Machine-learning estimates for real and hypothetical materials.

Crystal & Space group & Theory & Bulk modulus [GPa] \\
\hline
ReLi$_{2}$Cl$_{6}$ & P2$_{1}$ & ML-r²SCAN+rVV10 & 20 \\
Ta$_{2}$PdS$_{6}$ & P-1 & ML-r²SCAN+rVV10 & 31 \\
TaMnPd2 & P4/mmm & ML-DFT-r2SCAN & 183 \\
Pt$_{2}$Pd$_{2}$La$_{3}$ & P-31m & ML-DFT-r2SCAN & 83 \\
AgFe$_{6}$Zn$_{16}$Mg$_{2}$ & Cmc2$_{1}$ & ML-DFT-r2SCAN & 99 \\
Cu$_{4}$IrCa & F-43m & ML-DFT-r2SCAN & 137 \\
Al$_{9}$Zr$_{2}$Nd & P4/mmm & ML-DFT-r2SCAN & 97 \\
Ru3Fe3Ge2 & P-6m2 & ML-DFT-r2SCAN & 204 \\